| crystal | functional | remark | formation energy [eV/atom] |
|---|---|---|---|
| amorphous As12Te88 | ML-r2SCAN+D3 | a learned potential made the glass | 0.1 |
| amorphous As12Te10Se58S20 | ML-r2SCAN+D3 | a learned potential made the glass | 0.1 |
| amorphous Si46Sc45Y9 oxide | ML-DFT (r2SCAN) | a learned potential made the glass | -3.3 |
| amorphous (Al2O3)0.46(SiO2)0.54 | ML-DFT (r2SCAN) | a learned potential made the glass | -3.0 |
| amorphous Ga11Ge5Sb4Te80 | ML-r2SCAN+D3 | a learned potential made the glass | 0.0 |
| amorphous Si10Sb12Se78 | ML-r2SCAN+D3 | a learned potential made the glass | -0.1 |
| amorphous Al55Sb45 oxynitride with 16% N | ML-DFT (r2SCAN) | a learned potential made the glass | -2.2 |
| amorphous Ge37Si14Te49 | ML-r2SCAN+D3 | a learned potential made the glass | 0.1 |
| amorphous Al54Sr46 oxynitride with 14% N | ML-DFT (r2SCAN) | a learned potential made the glass | -2.8 |
| amorphous Si69Ta18Al13 oxynitride with 33% N | ML-DFT (r2SCAN) | a learned potential made the glass | -2.2 |
| amorphous Si53Ti34Pm13 oxide | ML-DFT (r2SCAN) | a learned potential made the glass | -3.1 |
| amorphous As66Ta34 oxide | ML-DFT (r2SCAN) | a learned potential made the glass | -2.2 |
| amorphous (SiO2)0.829(Y2O3)0.066(SrO)0.066(Al2O3)0.039 | ML-DFT (r2SCAN) | a learned potential made the glass | -3.1 |
| amorphous (Al2O3)0.471(Ta2O5)0.21(SiO2)0.319 | ML-DFT (r2SCAN) | a learned potential made the glass | -3.0 |
| amorphous As15Ge3Se82 | ML-r2SCAN+D3 | a learned potential made the glass | 0.0 |
| amorphous As50Ga8S31Se11 | ML-r2SCAN+D3 | a learned potential made the glass | -0.1 |
| amorphous Ga9Si24As60Sb7 | ML-r2SCAN+D3 | a learned potential made the glass | -0.2 |
| amorphous Si0.83Y0.17O0.978N0.625 | ML-DFT (r2SCAN) | a learned potential made the glass | -2.2 |
| amorphous As54Sb5Se41 | ML-r2SCAN+D3 | a learned potential made the glass | 0.0 |
| amorphous Ge75Mg25 oxynitride with 37% N | ML-DFT (r2SCAN) | a learned potential made the glass | -1.7 |
| amorphous La0.45Si0.44Ta0.11O1.471N0.239 | ML-DFT (r2SCAN) | a learned potential made the glass | -3.1 |
| amorphous (SiO2)0.618(Y2O3)0.283(Al2O3)0.033(TiO2)0.066 | ML-DFT (r2SCAN) | a learned potential made the glass | -3.3 |
| amorphous Sn11Sb14Te63Se12 | ML-r2SCAN+D3 | a learned potential made the glass | 0.0 |
| amorphous As16Sb19S65 | ML-r2SCAN+D3 | a learned potential made the glass | -0.1 |